Estimated by a model fitted to DFT

Calculations on P replacing a Ga atom beside Ga substituting for As in zinc-blende GaAs with ML-estimated HSE06 yield a binding energy of the 0 complex of 2.16 eV.